PdSn3 on InAs(110) / ML-r²SCAN / energy per unit interface area 0.54 J/m²
O-terminated diamond(111)–ScAs interface / ML-r²SCAN / energy per unit interface area -5.25 J/m²
BP(110)–Pt2Si interface / ML-r²SCAN / energy per unit interface area 1.54 J/m²
Zr2Si on ZnTe(001) / ML-r²SCAN / energy per unit interface area 0.45 J/m²
InAlAs2(001)–CaGe interface / ML-r²SCAN / energy per unit interface area -0.36 J/m²
6H-SiC(0001)–TaGe2 interface / ML-r²SCAN / energy per unit interface area 2.26 J/m²
4H-SiC(0001)–Cr interface / ML-r²SCAN / energy per unit interface area 2.31 J/m²
Ga2AsSb(001)–Fe interface / ML-r²SCAN / energy per unit interface area 3.33 J/m²